Estimates, from a fitted model

ML-estimated bandgap [eV]
Sr1.84Sn0.16ScO3Cl 4.64
MnAlSbSe 1.52
Li1.97Cs0.03PO3F 8.17
Ba1.8Sr1.2CaTa2O9 4.39
Ba2YScTe5 1.11
NaNdSn3Se5 0.96
KBeBi 0.54
Sc2In6SnSe13 1.36
CaLaAgSe3 2.23
SnSe0.95I0.05 0.92
Mg5AgSe8 1.63
CaCdGeSe4 2.32
Na4Zn(GeS3)2 3.11
Fe0.99Mn0.01Te 0.56
ErBiW1.8Mo0.2O9 3.12
Cs3ZnCd7H15O17 3.97
Cu2MnGeS0.8Se3.2 1.73
Tm2P2O7 7.10
NaCdP 1.07
AgY0.85La0.15Te2 1.17
Sb2WS6 1.37
TlTb9(Cd2Se9)2 1.78
NaTaTe3 0.29
GdBiW2O9 3.49
Eu2AlSbTe5 0.80
Cl3Ti2S2 1.28
Na0.98Li0.02In3S5 2.26
BiSb2S4Br 1.49
TaPbNO2 1.59
Pb0.9Ag0.1Se 0.39
Li2NdNO5 4.29
Sb2Se0.55S2.45 1.47